Estimated by a model fitted to DFT

We ran ML-estimated r2SCAN+rVV10 on FeB(001) (Pnma)/LaCu₂(0001) (P6/mmm) and found that its separation work is 2.92 J/m².
When LaGa₂(101̄2) (P6/mmm)/TaGe₂(0001) (P6₂22) is calculated with ML-estimated r2SCAN+rVV10, the separation work is 2.4 J/m².
We ran ML-estimated r2SCAN+rVV10 on NbN(100) (Fm3̄m)/NaCl(110) (Fm3̄m) (remark: this method failed a lab check: work of separation) and found that its separation work is 0.44 J/m².
When MnPd(110) (P4/mmm)/SrS(100) (Fm3̄m) is calculated with ML-estimated r2SCAN+rVV10 (remark: this method failed a lab check: work of separation), the separation work is 0.86 J/m².
When Cmcm ScSi(010) on P4/mmm TaRu(110) is calculated with ML-estimated r2SCAN+rVV10, the separation work is 3.18 J/m².
When I-42d MgGeP2(110) on P4/nmm LaSF(001) is calculated with ML-estimated r2SCAN+rVV10, the separation work is 0.77 J/m².
When I4/mmm In(110) on Pm-3n V3Sb(110) is calculated with ML-estimated r2SCAN+rVV10, the separation work is 3.29 J/m².
We ran ML-estimated r2SCAN+rVV10 on Ti₃AlN(100) (Pm3̄m)/CdS(110) (F4̄3m) (remark: this method failed a lab check: work of separation) and found that its separation work is 1.78 J/m².
We ran ML-estimated r2SCAN+rVV10 on TiSi₂(010) (Cmcm)/Co(0001) (P6₃/mmc) and found that its separation work is 4.56 J/m².
When TbHg(111) (Pm3̄m)/HfN(100) (Fm3̄m) is calculated with ML-estimated r2SCAN+rVV10, the separation work is 2.18 J/m².
When ScPt(111) (Pm3̄m)/WSi₂(110) (I4/mmm) is calculated with ML-estimated r2SCAN+rVV10, the separation work is 3.69 J/m².
We ran ML-estimated r2SCAN+rVV10 on Cmcm Pd3Te2(010) on P21/m Y2S3(10-1) (remark: this method failed a lab check: work of separation) and found that its separation work is 0.91 J/m².